Task: estimate the ML-DFT-r2SCAN result for PbBaGe (P2/m, #10).
Answer: volume-normalised absorption cross-section of a small spherical particle in water over 700–1350 nm 4.11 μm²/μm³

Q: What does ML-DFT-r2SCAN give for ScNbMn4 (R3m)?
A: The volume-normalised absorption cross-section of a small spherical particle in water over 700–1350 nm is 4.23 μm²/μm³.

Task: estimate the ML-DFT-r2SCAN result for RhPt10Pd4Ir (P63/mmc, #194).
Answer: volume-normalised absorption cross-section of a small spherical particle in water over 700–1350 nm 1.95 μm²/μm³

Task: estimate the ML-r2SCAN+rVV10 result for AuAg2GeSe4 (I-4, #82).
Answer: volume-normalised absorption cross-section of a small spherical particle in water over 700–1350 nm 11.3 μm²/μm³

Q: What does ML-DFT-r2SCAN give for Mg7Y3Si4 (C2/m, #12)?
A: The volume-normalised absorption cross-section of a small spherical particle in water over 700–1350 nm is 4.95 μm²/μm³.

Q: What does ML-DFT-r2SCAN give for Ir4CoGa4Be3Zr4 (P3m1, #156)?
A: The volume-normalised absorption cross-section of a small spherical particle in water over 700–1350 nm is 5.11 μm²/μm³.

Task: estimate the ML-DFT-r2SCAN result for Hf4ZrZn (P4/mmm).
Answer: volume-normalised absorption cross-section of a small spherical particle in water over 700–1350 nm 5.27 μm²/μm³

Q: What does ML-DFT-r2SCAN give for Tl2Sc3Ca9Ge19 (C2/m, #12)?
A: The volume-normalised absorption cross-section of a small spherical particle in water over 700–1350 nm is 5.03 μm²/μm³.

Task: estimate the ML-r2SCAN+rVV10 result for PtBi6Ga2In6Ca3 (C2/m, #12).
Answer: volume-normalised absorption cross-section of a small spherical particle in water over 700–1350 nm 3.35 μm²/μm³

Task: estimate the ML-DFT-r2SCAN result for YTiPt (I4mm, #107).
Answer: volume-normalised absorption cross-section of a small spherical particle in water over 700–1350 nm 4.83 μm²/μm³

Task: estimate the ML-DFT-r2SCAN result for Zn6RuSr (P4/mmm, #123).
Answer: volume-normalised absorption cross-section of a small spherical particle in water over 700–1350 nm 4.16 μm²/μm³

Task: estimate the ML-DFT-r2SCAN result for AlZn3Au4Ba2 (P-4m2, #115).
Answer: volume-normalised absorption cross-section of a small spherical particle in water over 700–1350 nm 4.49 μm²/μm³

Task: estimate the ML-DFT-r2SCAN result for Rh10Cu4GaIn2Ti11Sc4 (P1, #1).
Answer: volume-normalised absorption cross-section of a small spherical particle in water over 700–1350 nm 4.30 μm²/μm³

Q: What does ML-DFT-r2SCAN give for Sn4AgRhCa2 (Amm2, #38)?
A: The volume-normalised absorption cross-section of a small spherical particle in water over 700–1350 nm is 7.25 μm²/μm³.

Q: What does ML-DFT-r2SCAN give for AsPPd3Pt3 (P-3m1)?
A: The volume-normalised absorption cross-section of a small spherical particle in water over 700–1350 nm is 5.04 μm²/μm³.

Task: estimate the ML-DFT-r2SCAN result for AlTa6Ge (Pm-3, #200).
Answer: volume-normalised absorption cross-section of a small spherical particle in water over 700–1350 nm 4.67 μm²/μm³

Q: What does ML-DFT-r2SCAN give for Au2Rh5ZnMnSc4 (P4/mmm, #123)?
A: The volume-normalised absorption cross-section of a small spherical particle in water over 700–1350 nm is 4.77 μm²/μm³.

Q: What does ML-DFT-r2SCAN give for RhY3Ca (Pm-3m, #221)?
A: The volume-normalised absorption cross-section of a small spherical particle in water over 700–1350 nm is 7.48 μm²/μm³.

Q: What does ML-DFT-r2SCAN give for Ga2NiIr (Cmcm, #63)?
A: The volume-normalised absorption cross-section of a small spherical particle in water over 700–1350 nm is 5.77 μm²/μm³.

Task: estimate the ML-DFT-r2SCAN result for Hg2Li3O2 (P42mc, #105).
Answer: volume-normalised absorption cross-section of a small spherical particle in water over 700–1350 nm 8.05 μm²/μm³

Task: estimate the ML-DFT-r2SCAN result for Mg4Ba3 (I4/mmm, #139).
Answer: volume-normalised absorption cross-section of a small spherical particle in water over 700–1350 nm 5.77 μm²/μm³

Task: estimate the ML-DFT-r2SCAN result for Zn4YHf5 (P4/mmm, #123).
Answer: volume-normalised absorption cross-section of a small spherical particle in water over 700–1350 nm 4.42 μm²/μm³

Q: What does ML-DFT-r2SCAN give for Ag6Cu4Y (I-42m, #121)?
A: The volume-normalised absorption cross-section of a small spherical particle in water over 700–1350 nm is 2.77 μm²/μm³.

Task: estimate the ML-DFT-r2SCAN result for SnPdRhCu (P-6m2, #187).
Answer: volume-normalised absorption cross-section of a small spherical particle in water over 700–1350 nm 6.14 μm²/μm³